Estimates, from a fitted model

For each compound: ML-estimated band gap [electron-volts]; ML-estimated formation enthalpy [eV per atom]; ML-estimated bulk modulus K [GPa]
Na2EuCdP2: 1.12 -0.79 42
NdMn0.9Co0.1O3: 1.25 -2.94 150
Si0.95Ge0.05O2: 8.18 -3.08 44
As0.19Ge0.81 (Cmce, no. 64): 0.48 0.02 52
HgInAlS4: 2.75 -0.81 42
Mn0.51Zn0.49GeN2: 2.63 -0.40 170
TiZnN2: 2.49 -1.03 160
Al4Si0.3Sn0.7C4: 2.11 -0.14 160
Bi2S4Zn (C2/m): 1.32 -0.49 37
Rb0.3K1.7Ru6O13: 0.33 -1.28 130
WSe1.96S0.04 (R3m, no. 160): 1.63 -0.64 51
Rb0.95Na0.05Br: 6.90 -2.01 14
Ag0.95AsCu0.05HgS3: 1.85 -0.19 33
NdMoClO4: 3.29 -2.68 63
Mn0.45N2SiZn0.55: 3.82 -1.03 200
NaLaSnS4: 2.56 -1.44 33
Bi2HfS5: 1.20 -0.85 42
SiIr2S6: 1.70 -0.58 100
K0.7Li0.3Ti2F7: 4.95 -3.57 57
NaSnClO (P4/nmm, no. 129): 3.00 -1.65 26
TlTe2O6: 1.98 -1.08 100
K4La3CrGe3Se14: 1.76 -1.27 26
MgAl2Se4: 3.46 -1.24 44
Ca3Cr(PO4)3: 3.66 -2.98 90
CsYGe2.82Si0.18O8: 5.19 -2.48 79
In3Ge0.06Al0.94Sb4: 0.57 -0.17 49
KSb0.95As0.05O3: 3.77 -1.86 72
Cd3SCl3Br (P21/m, no. 11): 3.41 -1.12 29
Cs2MnV4I8O32: 2.06 -1.19 32
Ca2ZnWO6: 3.61 -2.72 150
Ga2VNiO6: 1.85 -2.09 180
CaSiAs2: 1.53 -0.69 55